compound  space group  case  theory  energy to exchange two nearby atoms [eV]
P6 Sc2 Sr3 U1  C2/m  Sr/U site exchange, charge: 0  ML-r2SCAN+rVV10  2.2